Estimated by a model fitted to DFT

H on interstitial sites carrying total charge -1 in InGaZnO4 (ordered crystalline) was studied in ML-predicted r2SCAN, where its diffusion barrier equals 1.01 eV.

Br_i [-1] in garnet Y3Al5O12 was studied in estimated r2SCAN, where its migration barrier equals 1.06 eV.

Within estimated HSE06, the +2 state of C on interstitial sites in SiO2 in P3221 (α-quartz) is found to have a rate-limiting migration barrier of 1.6 eV.

C migration by the interstitial mechanism in SiGe in F-43m (ordered zinc-blende, charge -2) was studied in ML-predicted HSE06, where its kinetic barrier to long-range diffusion equals 0.84 eV.

As migration by the vacancy mechanism in HfO2 in Pca21 (polar orthorhombic, on Hf's site, paired with a vacancy of Hf, charge -3) was studied in estimated r2SCAN, where its hopping barrier for long-range diffusion equals 2.9 eV.

Substitutional Br on the O sublattice diffusing with a O vacancy [-1] in Sc2O3 (bixbyite) was studied in surrogate r2SCAN, where its diffusion barrier equals 3.66 eV.

Vacancy-assisted Re on Ir sites (with V_Ir) in Ir in Fm-3m (fcc) was studied in ML-predicted r2SCAN, where its migration barrier equals 2.6 eV.

Within ML-r2SCAN, vacancy-mediated Ta diffusion in BAs in F-43m (zinc-blende, on B's site, paired with a vacancy of B, charge +1) is found to have a migration barrier of 3.89 eV.

Co_int in charge state 0 in BN (zinc-blende) was studied in estimated r2SCAN, where its energy barrier for diffusion (excluding formation) equals 0.71 eV.

W on interstitial sites, q = +6 in litharge-type SnO was studied in ML-estimated HSE06, where its activation energy for migration equals 1.6 eV.

Within ML-predicted r2SCAN, interstitial K in the +1 charge state in tetragonal ZrO2 is found to have a migration barrier of 1.7 eV.

Within surrogate HSE06, Sr_Cd bound to a nearest-neighbour Cd vacancy [-2] in CdTe in F-43m (zinc-blende) is found to have a long-range migration barrier of 1.54 eV.

Interstitial platinum diffusion in ZnS in F-43m (zinc-blende, charge +1) was studied in ML-predicted r2SCAN, where its kinetic barrier to long-range diffusion equals 0.47 eV.

C(i), q = +4 in GeO2 in P42/mnm (rutile) was studied in ML-r2SCAN, where its migration barrier equals 1.29 eV.

Within surrogate r2SCAN, S migration by the vacancy mechanism in SnO2 in P42/mnm (rutile, on O's site, paired with a vacancy of O, charge 0) is found to have a migration barrier of 3.05 eV.

Interstitial Ga with charge +1 in YF3 (orthorhombic) was studied in ML-r2SCAN, where its migration barrier equals 0.92 eV.

Within ML-r2SCAN, Ga migration by the vacancy mechanism in BeO in P63mc (wurtzite, on Be's site, paired with a vacancy of Be, charge -1) is found to have an energy barrier for diffusion (excluding formation) of 2.03 eV.

Molybdenum migration by the vacancy mechanism in TiN in Fm-3m (rock-salt, on N's site, paired with a vacancy of N) was studied in estimated r2SCAN, where its migration barrier equals 3.71 eV.

Se migration by the interstitial mechanism in Al2O3 in R-3c (corundum, charge -2) was studied in estimated r2SCAN, where its hopping barrier for long-range diffusion equals 2.17 eV.

Within estimated r2SCAN, Al atom at an interstitial site [+3] in Si in Fd-3m (diamond-cubic) is found to have a long-range migration barrier of 1.09 eV.

Within ML-HSE06, the +1 state of H on Ge moving with a neighbouring V_Ge in Ge (diamond-cubic) is found to have a migration barrier of 1.19 eV.

Interstitial La atoms, q = +3 in LiTaO3 (rhombohedral) was studied in ML-predicted r2SCAN, where its energy barrier for diffusion (excluding formation) equals 2.84 eV.

Au_i in charge state +2 in hafnon, HfSiO4 was studied in surrogate r2SCAN, where its migration barrier equals 0.61 eV.